Properties predicted by machine learning for known or invented materials (not simulated directly).

ML-r²SCAN run on Co7AsH8O16 (Ima2) finished: heat of formation = -1.18 eV per atom
ML-r²SCAN run on HfNbAl2 (Amm2) finished: plasma frequency = 4.04 eV
ML-r²SCAN with HSE06's shift run on amorphous Si29.4Na5Hf1.4O64.2 (remark: a learned potential made the glass; this method failed a lab check) finished: estimated Tauc optical gap = 6.70 eV
ML-r²SCAN+rVV10 run on ordered Mg0.25Zn0.75Te (P-4m2) finished: hole mass = 0.65 m0
ML-r²SCAN+rVV10 run on Pmc21 InGaN2(100) [wurtzite (11-20)] on Fm-3m Cu(110), fit 3 (remark: this method failed a lab check) finished: work of separation = 2.23 J m⁻²
ML-r²SCAN run on Ca2AgGa (Fm-3m) finished: estimated VBM–CBM gap = 0.00 eV
ML-r²SCAN run on ScPd–AlP(110) interface finished: interface energy E_int = 0.21 J m⁻²
ML-r²SCAN+rVV10 run on bilayer Gd2PI2 (remark: this method failed a lab check) finished: work of separation = 0.234 J m⁻²
ML-r²SCAN+rVV10 run on Tl2CaNpS4 (P2/m) finished: electron band mass = 4.6 m0
ML-r²SCAN+U run on Ca2Co2Sn3Bi2O13 (P-421m) (remark: without LO-TO splitting) finished: ω_max(Γ) = 697 1/cm
ML-r²SCAN run on PtSi–GaN(10-10) interface finished: interface energy E_int = 1.01 J m⁻²
ML-r²SCAN run on Ti3AlC2–β-Ga2O3(100) interface finished: interface energy E_int = -3.65 J m⁻²
ML-r²SCAN with HSE06's shift run on amorphous Te18.5B13.1Ba2.5Ge2.2O63.6 (remark: a learned potential made the glass; this method failed a lab check) finished: estimated Tauc optical gap = 3.81 eV
ML-r²SCAN run on YCoZr3 (Pm-3m) finished: plasma frequency = 3.19 eV
ML-r²SCAN run on largely disordered Ir3La/a-ZrO2, interfacial oxygen 4.5 nm⁻² (remark: a learned potential made the glass) finished: unrelaxed work of separation = 3.41 J m⁻²
ML-r²SCAN+rVV10 run on amorphous Ta16.1Y8.7Hf7.4O67.9 (remark: a learned potential made the glass) finished: mass density = 7.69 g/cc
ML-r²SCAN+rVV10 run on P-3m1 CaMg2As2(10-11) on I4/mcm KN3(001) (remark: this method failed a lab check) finished: work of separation = 0.46 J m⁻²
ML-r²SCAN run on amorphous SiAsSe (atomic ratio Si:As:Se = 54:17:29) (remark: a learned potential made the glass) finished: total dielectric constant (electronic + ionic) = 10.2
ML-r²SCAN+U run on NaMnPO4 (Cc) finished: shear modulus G = 28.0 GPa
ML-r²SCAN run on face-centered cubic Ni, Ru at infinite dilution finished: solution energy relative to the elemental solute = 0.54 eV
ML-HSE06 run on Sr2FeNbO6 (Fm-3m), (1 1 1) slab, from the bulk band edges finished: ionization energy = 5.21 eV
an ML model of a dielectric-dependent hybrid + spin-orbit coupling run on Ba0.5Ca0.5Zr0.25Sn0.75O3–YInO3 heterointerface, strained to SrHfO3 (001) (remark: this method failed a lab check) finished: CBO (YInO3 relative to Ba0.5Ca0.5Zr0.25Sn0.75O3) = 0.47 eV
ML-r²SCAN with HSE06 band edges run on Ag2ZnPbS4 (I-42m), Zn on Ag's site, in the growth that favours it most (remark: further charges may be stable) finished: defect formation enthalpy with the Fermi energy at midgap = 0.13 eV
an ML model of a learned potential run on amorphous Sb69Mg31 oxynitride with 23% N finished: mass density = 4.73 g/cc